Estimates, from a fitted model

For each compound: ML-estimated thermal conductivity k [W m⁻¹ K⁻¹]; ML-estimated Debye temperature [kelvin]; ML-estimated microhardness [GPa]
RbCo5Si3 = 13.8, 400, 9.2
B$_3$LaO$_{10}$Sr$_4$ = 1.48, 400, 5.8
KZnBi = 2.11, 170, 1.16
Ag$_2$MgSe$_4$Sn = 0.67, 180, 1.52
AlTe$_6$Tl$_9$ = 0.356, 110, 0.94
CsLaTe$_4$ = 0.82, 160, 1.42
MgTi$_{0.05}$Si$_{0.95}$N$_2$Er$_{0.02}$Te$_{0.03}$ = 13.4, 800, 15.9
Cs$_{12}$KO$_{14}$Pb$_3$Y = 0.62, 160, 1.92
Mg$_{0.12}$Be$_{0.04}$Zn$_{0.84}$Se$_{0.98}$S$_{0.02}$ = 3.65, 270, 1.90
CaF$_3$K = 4.44, 420, 0.90
Cu3NbS3.94Se0.06 = 3.84, 290, 3.30
In$_2$O$_4$Zn = 12.4, 430, 7.9
MnSi$_2$ = 10.3, 730, 12.1
In4GeSe4 = 0.97, 190, 2.29
CaSO6Cl4 = 1.48, 210, 1.32
Li5KTe3 = 2.50, 250, 1.29
As$_{12}$Mn$_2$Nb = 2.87, 370, 5.4
Pb0.42Sn0.58S = 0.52, 200, 0.64
Bi$_2$Se$_4$Zn = 0.78, 180, 1.14
Lu$_7$O$_{21}$P$_3$Yb$_2$ = 3.19, 420, 11.1
AgAlTe$_4$Zn$_2$ = 1.83, 200, 1.75
Cd$_4$Hg$_3$SeTe$_6$ = 0.68, 150, 0.61
Al$_2$GeO$_5$ = 8.5, 720, 10.7
Cl$_3$ErLa$_6$S$_{13}$Si$_2$ = 1.01, 270, 2.90
Y$_{0.6}$Ho$_{0.4}$AgZrS$_4$ (Imma, #74) = 1.12, 250, 2.96
InSe$_3$Sn = 0.91, 170, 1.38
Ag$_3$GeP$_7$ = 1.56, 320, 5.2
AgInOS = 1.51, 230, 1.95
KMg$_{0.96}$Mn$_{0.04}$Bi = 2.67, 200, 1.31
Al$_4$Ba$_6$MnS$_{14}$Zn = 1.02, 260, 2.40
Lu1.94Co0.06O3 = 7.3, 390, 11.7
Sr1.004Co0.0098Cu0.9722Fe0.011Mn0.003Hf2O6 = 2.65, 430, 10.7